Approximate values from a learned model for possibly hypothetical materials (not calculations)

We ran ML-r2SCAN on amorphous Bi54Sr46 oxide (remark: a learned potential made the glass) and found that its static dielectric constant ε_0 is 16.2.

We ran ML-r2SCAN on Hf23Ge6.4Ba6O64.7 glass (remark: a learned potential made the glass) and found that its static dielectric constant ε_0 is 15.1.

We ran ML-r2SCAN on Ta22.4Hf10.5Si2.1O32.5N32.5 glass (remark: a learned potential made the glass) and found that its static dielectric constant ε_0 is 24.0.

When indium-silicon-selenium glass (22 at.% In, 16 at.% Si and 62 at.% Se) is calculated with ML-r2SCAN (remark: a learned potential made the glass), the static dielectric constant ε_0 is 11.7.

We ran ML-r2SCAN on Zn17.1Sn8.4W6.1Ga6.5O61.9 glass (remark: a learned potential made the glass) and found that its static dielectric constant ε_0 is 13.8.

We ran ML-r2SCAN on Hf25.3Ti6.2Sr2.7O65.8 glass (remark: a learned potential made the glass) and found that its static dielectric constant ε_0 is 19.7.

When gallium-germanium-tellurium-selenium glass (24 at.% Ga, 6 at.% Ge, 48 at.% Te and 22 at.% Se) is calculated with ML-r2SCAN (remark: a learned potential made the glass), the static dielectric constant ε_0 is 19.3.

We ran ML-r2SCAN on barium monoxide glass (remark: a learned potential made the glass) and found that its static dielectric constant ε_0 is 17.9.

We ran ML-r2SCAN on amorphous Ba55Ti45 oxynitride with 24% N (remark: a learned potential made the glass) and found that its static dielectric constant ε_0 is 16.6.

We ran ML-r2SCAN on amorphous Se72Ni28 oxynitride with 14% N (remark: a learned potential made the glass) and found that its static dielectric constant ε_0 is 9.4.

When IGO glass (Ga:In = 60:40) is calculated with ML-r2SCAN (remark: a learned potential made the glass), the static dielectric constant ε_0 is 13.4.

When gallium-nitrogen-hydrogen glass (43 at.% Ga, 19 at.% N and 38 at.% H, ρ = 1.970 g/cm³) is calculated with ML-r2SCAN (remark: a learned potential made the glass), the static dielectric constant ε_0 is 10.4.

When germanium-selenium-sulfur glass (33 at.% Ge, 60 at.% Se and 7 at.% S) is calculated with ML-r2SCAN (remark: a learned potential made the glass), the static dielectric constant ε_0 is 8.1.

When Hf16.3Si10.4Al8O65.3 glass is calculated with ML-r2SCAN (remark: a learned potential made the glass), the static dielectric constant ε_0 is 10.9.

When La19.6Al10.7Hf8.1O61.6 glass is calculated with ML-r2SCAN (remark: a learned potential made the glass), the static dielectric constant ε_0 is 19.8.

When amorphous Si72Cu15Zr13 oxide is calculated with ML-r2SCAN (remark: a learned potential made the glass), the static dielectric constant ε_0 is 5.67.